Machine-learning estimates for possibly hypothetical materials (not simulated directly)

crystal; functional; remark; work of separation [J/m²]
Pm-3m Sr3BiN(110) on Imma Zn2SnO4(010) [spinel (110)]; ML-r²SCAN+rVV10; this method failed a lab check; 2.21
Fm-3m VH2(110) on Fm-3m CdO(100); ML-r²SCAN+rVV10; this method failed a lab check; 1.96
anti-ThCr2Si2-type Gd2BiO2(101)/cubic SiGe(110); ML-r²SCAN+rVV10; this method failed a lab check; 1.36
tetragonal VNi3(001)/trigonal TiS2(0001); ML-r²SCAN+rVV10; this method failed a lab check; 2.50
P42/mnm SnO2(110) on Pm-3m LaMg(110); ML-r²SCAN+rVV10; this method failed a lab check; 3.64
β′-TaRu(101)/tetragonal Ba2OTe(001); ML-r²SCAN+rVV10; this method failed a lab check; 1.07
cubic Laves phase ZrW2(100)/Ag2CdSiSe4(001) [I-42m]; ML-r²SCAN+rVV10; this method failed a lab check; 3.05
I4/mcm Zr2Ni(211) on P63/mmc MoTe2(0001); ML-r²SCAN+rVV10; this method failed a lab check; 1.40
rock-salt GdSb(100)/cubic BaSnO3(110); ML-r²SCAN+rVV10; this method failed a lab check; 1.42
I-43d Cu15Si4(110) on P-3m1 SrZn2P2(0001), fit 2; ML-r²SCAN+rVV10; this method failed a lab check; 1.72
orthorhombic BaPbO3(121)/hexagonal ZnS(10-10); ML-r²SCAN+rVV10; this method failed a lab check; 1.21
monoclinic Pt6Si5(001)/cubic CdTe(111)A, lattice match 2; ML-r²SCAN+rVV10; this method failed a lab check; 1.25